ML-r2SCAN+rVV10 with HSE06 band edges predicts that a film of hexagonal WB2(0001) on chalcopyrite AgAlTe2(101) (remark: this method failed a lab check) has a p-type barrier height of 0.81 eV.

ML-r2SCAN+rVV10 with HSE06 band edges gives a film of cubic LaPd3(110) on tetragonal ZnF2(110) (remark: this method failed a lab check) a p-type barrier height of 5.21 eV.

ML-r2SCAN+rVV10 with HSE06 band edges predicts that Fm-3m TiC(100) on Fm-3m K2Te(111) (remark: this method failed a lab check) has a p-type barrier height of 0.99 eV.

ML-r2SCAN+rVV10 with HSE06 band edges predicts that a film of cubic Ir(100) on cubic MnS(100) (remark: this method failed a lab check) has a p-type barrier height of 1.48 eV.

ML-r2SCAN+rVV10 with HSE06 band edges gives a film of hexagonal Mg(0001) on rhombohedral RhF3(0001) (remark: this method failed a lab check) a p-type barrier height of 2.43 eV.

ML-r2SCAN+rVV10 with HSE06 band edges predicts that a film of hexagonal VB2(10-11) on tetragonal Ca2ZnN2(110), fit 2 (remark: this method failed a lab check) has a p-type barrier height of 1.55 eV.

ML-r2SCAN+rVV10 with HSE06 band edges predicts that P63/mmc AlTi4N3(0001) on P21/c NdPO4(010) (remark: this method failed a lab check; 4f levels left out) has a p-type barrier height of 5.17 eV.

ML-r2SCAN+rVV10 with HSE06 band edges gives a film of hexagonal Re(10-10) on orthorhombic RuSb2(010), fit 3 (remark: this method failed a lab check) a p-type barrier height of 0.61 eV.

ML-r2SCAN+rVV10 with HSE06 band edges gives a film of monoclinic NbSb2(001) on perovskite LaLuO3(111) (remark: this method failed a lab check) a p-type barrier height of 3.98 eV.

ML-r2SCAN+rVV10 with HSE06 band edges predicts that a film of hcp Lu(10-10) on defect chalcopyrite ZnIn2Se4(100) (remark: this method failed a lab check) has a p-type barrier height of 1.51 eV.

ML-r2SCAN+rVV10 with HSE06 band edges predicts that a film of cubic FeRh(100) on tetragonal BaSe3(100) (remark: this method failed a lab check) has a p-type barrier height of 0.78 eV.

ML-r2SCAN+rVV10 with HSE06 band edges predicts that a film of fcc Al(100) on GdGaAs2(100) (P-4m2) [zincblende (110)], fit 3 (remark: this method failed a lab check; 4f levels left out) has a p-type barrier height of 0.47 eV.

ML-r2SCAN+rVV10 with HSE06 band edges gives a film of cubic NiAl(110) on stannite Ag2CdSnS4(001) (remark: this method failed a lab check) a p-type barrier height of 1.03 eV.

ML-r2SCAN+rVV10 with HSE06 band edges gives a film of trigonal HfTe2(0001) on tetragonal Ba2PbO4(001) (remark: this method failed a lab check) a p-type barrier height of 0.85 eV.

ML-r2SCAN+rVV10 with HSE06 band edges gives Pbcn Mo2C(010) on F-43m ScNiSb(100) (remark: this method failed a lab check) a p-type barrier height of 0.11 eV.

ML-r2SCAN+rVV10 with HSE06 band edges gives C2/m CoGe(110) on P212121 Ag2SiO3(001) (remark: this method failed a lab check) a p-type barrier height of 1.41 eV.

ML-r2SCAN+rVV10 with HSE06 band edges predicts that Pm-3m Fe4N(100) on R-3m B6As(01-12) (remark: this method failed a lab check) has a p-type barrier height of 1.92 eV.

ML-r2SCAN+rVV10 with HSE06 band edges predicts that a film of tetragonal TiAlN2(001) [rock salt (100)] on zinc-blende AlSb(111)B, fit 3 (remark: this method failed a lab check) has a p-type barrier height of 0.74 eV.

ML-r2SCAN+rVV10 with HSE06 band edges gives Fm-3m VH2(111) on R-3m Bi2Te3(0001) (remark: this method failed a lab check) a p-type barrier height of 1.05 eV.

ML-r2SCAN+rVV10 with HSE06 band edges gives Fm-3m TiN(100) on F-43m GaAs(110) (remark: this method failed a lab check) a p-type barrier height of 0.56 eV.

ML-r2SCAN+rVV10 with HSE06 band edges predicts that Fd-3m Fe3O4(100) on P-3m1 Ce2N2Se(01-11) (remark: this method failed a lab check) has a p-type barrier height of 1.14 eV.

ML-r2SCAN+rVV10 with HSE06 band edges predicts that I4/mmm La2BiO2(101) on R-3m Bi2Te2S(0001) (remark: this method failed a lab check) has a p-type barrier height of 1.21 eV.

ML-r2SCAN+rVV10 with HSE06 band edges gives P63/mmc Zr(10-10) on P63mc MgTe(10-10) (remark: this method failed a lab check) a p-type barrier height of 2.10 eV.

ML-r2SCAN+rVV10 with HSE06 band edges predicts that a film of trigonal V6C5(0001) on trigonal BaSb2O6(11-20) (remark: this method failed a lab check) has a p-type barrier height of 4.16 eV.

ML-r2SCAN+rVV10 with HSE06 band edges gives a film of TaN(10-10) (P-6m2) on tetragonal Cu2S(100) (remark: this method failed a lab check) a p-type barrier height of 0.52 eV.

ML-r2SCAN+rVV10 with HSE06 band edges gives a film of cubic ScS(100) on tetragonal GeO2(100) (remark: this method failed a lab check) a p-type barrier height of 3.86 eV.

ML-r2SCAN+rVV10 with HSE06 band edges gives a film of orthorhombic CuTe(001) on cubic BaZrO3(100) (remark: this method failed a lab check) a p-type barrier height of 1.52 eV.

ML-r2SCAN+rVV10 with HSE06 band edges gives a film of tetragonal FePd(100) on monoclinic Ta2O5(100) (remark: this method failed a lab check) a p-type barrier height of 4.16 eV.

ML-r2SCAN+rVV10 with HSE06 band edges predicts that a film of cubic LaSn3(110) on tetragonal AcOBr(001) (remark: this method failed a lab check) has a p-type barrier height of 4.18 eV.

ML-r2SCAN+rVV10 with HSE06 band edges predicts that a film of fcc Pt(111) on cubic AlP(110) (remark: this method failed a lab check) has a p-type barrier height of 1.48 eV.

ML-r2SCAN+rVV10 with HSE06 band edges predicts that a film of orthorhombic ZrSi(010) on orthorhombic MgB7(010) (remark: this method failed a lab check) has a p-type barrier height of 1.15 eV.

ML-r2SCAN+rVV10 with HSE06 band edges predicts that a film of hexagonal PtSn(10-10) on rhombohedral CaCN2(01-12) (remark: this method failed a lab check) has a p-type barrier height of 2.09 eV.